Estimates, from a fitted model

Table. ML-estimated heat conductivity [W/m·K].
YbNi3.6Pt0.4As2 (P42/mnm): 9.3
CaCeS3: 1.84
CdPdPbS3: 0.86
LuPPd: 3.27
NaEr(WO4)2: 2.71
Ni16O7: 24.7
YBr0.3Cl2.7: 1.53
Ba3CaRhO6: 1.74